Output of a DFT surrogate for possibly hypothetical materials (not simulated directly):

tetragonal Sr2Ga18Cu4Pd7Rh5 in P4mm | ML-r2SCAN | enthalpy of formation -0.6 eV/atom
tetragonal Sc4MgTe3 in I4/mmm | ML-r2SCAN+rVV10 | enthalpy of formation -1.0 eV/atom
monoclinic U2ZnO7 in P2/c | ML-r2SCAN | enthalpy of formation -3.0 eV/atom
Fe2CoCu3Pd2Pt4 in I4/mmm | ML-r2SCAN | enthalpy of formation -0.2 eV/atom
monoclinic Ti3MnCu4As8S24 in C2 | ML-r2SCAN+rVV10 | enthalpy of formation -0.5 eV/atom
LaAgTe2 in P-421m | ML-r2SCAN+rVV10 | enthalpy of formation -1.2 eV/atom
monoclinic Au3Ga2Te4 in C2/c | ML-r2SCAN | enthalpy of formation -0.2 eV/atom
Y2PdAgIn4 in Amm2 | ML-r2SCAN | enthalpy of formation -0.6 eV/atom
BaV2O5 in Cmcm | ML-r2SCAN+U | enthalpy of formation -2.8 eV/atom
triclinic ordered Rb1.5Li0.5ScAgAs2 in P1 | ML-r2SCAN+rVV10 | enthalpy of formation -0.8 eV/atom
hexagonal BiSbSe2S in P-6m2 | ML-vdW-DF3-opt2 | enthalpy of formation -0.3 eV/atom
S2H10BGa in P212121 | ML-r2SCAN+rVV10 | enthalpy of formation -0.2 eV/atom